At the ML-r2SCAN level, Ba₄Y₂Ga₃As₃O₇ (P2, no. 3) shows a high-frequency dielectric constant ε_∞ of 6.13.
According to ML-r2SCAN, BeTi₃N₄ (Pm3̄m, no. 221) has a resistivity ρ at 300 K of 23.9 micro-ohm cm.
At the ML-r2SCAN level, crystalline Cr3Ca on amorphous Al2O3 with 2 O/nm² between them (remark: a learned potential made the glass; this method failed a lab check) shows an effective work function of 3.32 eV.
At the ML-r2SCAN with HSE06 band edges level, Va_O in BaGeO₂(OH)₂ (Cc, no. 9) (remark: further charges may be stable) shows a charge-state transition level (0/+1) referenced to the VBM of 2.39 eV.
At the ML-r2SCAN+rVV10 with HSE06 band edges level, ML BiOI on a graphite electrode (remark: this method failed a lab check) shows an n-type Schottky barrier of -0.15 eV.
At the ML-r2SCAN level, NaAlTiO4 (Pmc21) shows a formation energy of -3.05 eV per atom.
At the ML-r2SCAN level, the (101) surface of Li2Hg2TeSBr2 (P4/nmm) shows an ionization energy of 5.77 eV.
At the ML-r2SCAN level, Hf₂Co₅Ni₂Br₂O₁₀ (R3m, no. 160) shows a shear modulus G of 40.7 GPa.
According to ML-HSE06, amorphous Ta65Si19Ti11Y5 oxynitride with 17% N (remark: a learned potential made the glass) has an estimated energy gap including band tails of 3.61 eV.
At the ML-r2SCAN+rVV10 level, amorphous Te-Se-Ge (35 at.% Se and 24 at.% Ge, balance Te) (remark: a learned potential made the glass) shows a Young's modulus of 17.0 GPa.
According to ML-r2SCAN, Co and Mn on each other's sites in CoMnS3 (R3c) (charge: 0) has an E_f (close antisite pair) of 0.16 eV.
At the ML-r2SCAN level, ErPdAl (Pnma, no. 62) (remark: 4f levels left out) shows an estimated E_gap of 0.00 eV.